Surrogate-model predictions

* MgAu(110)/NbP(101) interface: estimated r2SCAN+rVV10 work of separation 2.08 J m⁻²
* Hf5Al3N(10-10)/Sc5Ge3(10-10) interface: estimated r2SCAN+rVV10 work of separation 3.79 J m⁻²
* P-3m1 PtSe2(0001) on Cmmm Nb5B6(010): estimated r2SCAN+rVV10 work of separation 2.37 J m⁻²
* TaMoN(001)/Pt2Ge(10-11) interface: estimated r2SCAN+rVV10 work of separation 2.1 J m⁻²
* La2O2Se(01-11)/tetragonal GeO2(110) interface: estimated r2SCAN+rVV10 work of separation 0.86 J m⁻²
* Pnma SrRuO3(010) on Fm-3m Ag(100): estimated r2SCAN+rVV10 work of separation 1.81 J m⁻²
* CuS2(110)/InP(100) interface: estimated r2SCAN+rVV10 (remark: this method failed a lab check: work of separation) work of separation 1.25 J m⁻²
* LuS(100)/TmAu(110) interface: estimated r2SCAN+rVV10 work of separation 1.58 J m⁻²
* cubic TaN(100)/NbAs(001) interface: estimated r2SCAN+rVV10 work of separation 3.27 J m⁻²
* P-421m AgYTe2(001) on Pca21 ZrO2(100): estimated r2SCAN+rVV10 work of separation 0.8 J m⁻²
* Cu(100)/TlBiTe2(10-14) interface: estimated r2SCAN+rVV10 (remark: this method failed a lab check: work of separation) work of separation 1.47 J m⁻²
* Pm-3m YbHg(111) on Fm-3m BaF2(111): estimated r2SCAN+rVV10 (remark: this method failed a lab check: work of separation) work of separation 0.88 J m⁻²